Machine-learning estimates for real and hypothetical materials.

We ran ML-r²SCAN+rVV10 on Ca and Cr on each other's sites in CaCr2Se4 in P2/m (charge: 0) and found that its E$_{f}$ (close antisite pair) is 1.88 eV.
When Sn and Cu on each other's sites in CuSn2 in Fm-3m (charge: 0) is calculated with ML-r2SCAN, the E$_{f}$ (close antisite pair) is 1.32 eV.
We ran ML-r2SCAN on the zirconium–nitrogen anti-site defect pair in Mo$_{3}$ZrN$_{6}$ in Pmn2$_{1}$ (charge: 0) and found that its E$_{f}$ (close antisite pair) is 9.22 eV.
When the aluminum–molybdenum anti-site defect pair in Mo$_{3}$InAl$_{2}$O$_{12}$ in Pc (charge: 0) is calculated with ML-r²SCAN+U, the E$_{f}$ (close antisite pair) is 0.71 eV.
When Ba and Zn on each other's sites in BaZnO2 in Pnma (charge: 0) is calculated with ML-r2SCAN, the E$_{f}$ (close antisite pair) is 3.37 eV.
We ran ML-r2SCAN on the iridium–titanium anti-site defect pair in Ir$_{5}$Ti in Cmmm (charge: 0) and found that its E$_{f}$ (close antisite pair) is 1.22 eV.
We ran ML-r2SCAN on the carbon–nitrogen anti-site defect pair in Ti$_{5}$C$_{4}$N in Immm (charge: 0) and found that its E$_{f}$ (close antisite pair) is -0.05 eV.
When the scandium–indium anti-site defect pair in InSc$_{2}$C in P6$_{3}$/mmc (charge: 0) is calculated with ML-r2SCAN, the E$_{f}$ (close antisite pair) is 3.37 eV.
When the gallium–magnesium anti-site defect pair in GaRh$_{5}$Mg$_{2}$P$_{2}$ in P4/mbm (charge: 0) is calculated with ML-r2SCAN, the E$_{f}$ (close antisite pair) is 1.30 eV.
We ran ML-r2SCAN on Mn and Ni on each other's sites in VMnNi4 in C2/m (charge: 0) and found that its E$_{f}$ (close antisite pair) is 0.23 eV.
We ran ML-r2SCAN on the aluminum–titanium anti-site defect pair in Al$_{2}$Ti$_{5}$C$_{3}$ MAX phase (charge: 0) and found that its E$_{f}$ (close antisite pair) is 3.15 eV.
When the tin–titanium anti-site defect pair in SnTiSc$_{3}$SbO$_{10}$ in P2$_{1}$/m (charge: 0) is calculated with ML-r2SCAN, the E$_{f}$ (close antisite pair) is 0.16 eV.
When the potassium–sulfur anti-site defect pair in VKS$_{3}$ in P2$_{1}$/m (charge: 0) is calculated with ML-r²SCAN+rVV10, the E$_{f}$ (close antisite pair) is 2.90 eV.
We ran ML-r2SCAN on Sn and Pb on each other's sites in PbSn3O4 in Pm-3n (charge: 0) and found that its E$_{f}$ (close antisite pair) is 0.45 eV.
We ran ML-r2SCAN on K and Se on each other's sites in KPaO2Se in P4mm (charge: 0) and found that its E$_{f}$ (close antisite pair) is 5.09 eV.
We ran ML-r²SCAN+rVV10 on the arsenic–sulfur anti-site defect pair in AsS$_{2}$ in P2$_{1}$ (charge: 0) and found that its E$_{f}$ (close antisite pair) is 1.32 eV.
When Rh and Sr on each other's sites in Sr3Rh3Zn in P-62m (charge: 0) is calculated with ML-r2SCAN, the E$_{f}$ (close antisite pair) is 3.07 eV.
When the copper–zinc anti-site defect pair in Zn$_{3}$Cu$_{9}$Sr$_{2}$ in C222 (charge: 0) is calculated with ML-r2SCAN, the E$_{f}$ (close antisite pair) is -0.05 eV.
When Ni and Mn on each other's sites in Ni2MnGe in Fm-3m (charge: 0) is calculated with ML-r2SCAN, the E$_{f}$ (close antisite pair) is 0.38 eV.
When the ruthenium–scandium anti-site defect pair in HfRuSc in P$\bar{6}$2m (charge: 0) is calculated with ML-r2SCAN, the E$_{f}$ (close antisite pair) is 2.73 eV.
We ran ML-r²SCAN+rVV10 on the zinc–antimony anti-site defect pair in Zn$_{3}$Sb$_{2}$P$_{4}$ in P$\bar{1}$ (charge: 0) and found that its E$_{f}$ (close antisite pair) is 1.53 eV.
We ran ML-r2SCAN on Ge/Ni site exchange in tetragonal SmNi2Ge2 in P4/nmm (charge: 0) and found that its E$_{f}$ (close antisite pair) is 1.37 eV.
When the sulfur–lanthanum anti-site defect pair in La$_{4}$CSe$_{2}$S in P2/m (charge: 0) is calculated with ML-r2SCAN, the E$_{f}$ (close antisite pair) is 7.76 eV.
We ran ML-r²SCAN+rVV10 on the oxygen–selenium anti-site defect pair in Sb$_{8}$Se$_{9}$O$_{3}$ in P$\bar{1}$ (charge: 0) and found that its E$_{f}$ (close antisite pair) is 0.75 eV.